Rough figures, taken from calculations and perturbed at random

At the approximate HSE06 level, the nearest-neighbour configuration of Zr on the Ga sublattice and the In-on-Ga substitution in beta-Ga2O3 (C2/m) shows a neutral complex dissociation energy of 0.23 eV.
At the approximate HSE06 level, Ge occupying one La site and the F-on-O substitution on neighbouring sites in hexagonal La2O3 (remark: a level of F_O(0) may be missing) shows a binding energy (positive if they attract) (between neutral defects) of 2.51 eV.
At the approximate HSE06 level, Mg on Al's site next to Si on Al's site in θ-Al2O3 shows a complex binding energy with E_F at the conduction band's bottom of 0.08 eV.
According to approximate HSE06, substitutional Cl on the O sublattice next to a N atom occupying an O site in monoclinic ZrO2 has a binding energy for E_F pinned at the conduction band's bottom of 0.11 eV.
According to approximate HSE06, a nearest-neighbor pair of a Si_In substitution and nitrogen in place of one oxygen atom in bixbyite In2O3 has a stabilization energy of the pair in N_O(-1) + Si_In(+1) → N_O–Si_In(0) of 0.54 eV.
According to approximate HSE06, the first-neighbour pair formed by C at an interstitial site and an interstitial H atom in 4H-SiC has a binding energy for E_F pinned at the valence band's top of 0.26 eV.
According to approximate HSE06, the H_i defect directly beside a single O interstitial in bixbyite Y2O3 has an energy lowering upon pairing, H_i(+1) + O_i(-2) → H_i–O_i(-1) of 1.06 eV.
According to approximate HSE06, N on the O site beside a F_O substitution in α-quartz SiO2 has a binding energy (positive if they attract) (F_O(-1) + N_O(-1) → F_O–N_O(-2)) of -1.09 eV.
At the approximate HSE06 level, substitutional O on the N sublattice beside N on the B site in bulk hexagonal BN (remark: N_B(+2) may not be converged) shows an equilibrium binding energy at the valence band's top of -1.42 eV.
At the approximate HSE06 level, As substituting for Ga and a single As atom replacing Ga on neighbouring sites in zinc-blende GaAs (F-43m) (remark: the host may rearrange around As_Ga–As_Ga(0)) shows a reaction energy gain for As_Ga(0) + As_Ga(0) → As_Ga–As_Ga(0) of 0.21 eV.
According to approximate HSE06, a complex of Al replacing a Si atom and C on the N site in β-Si3N4 (P63/m) has a binding energy when E_F lies at mid-gap of -1.68 eV.
At the approximate HSE06 level, In substituting for Zn beside F on the O site in wurtzite ZnO shows a pair binding energy (F_O(+1) + In_Zn(+1) + 2 e⁻ → F_O–In_Zn(0)) of -0.13 eV.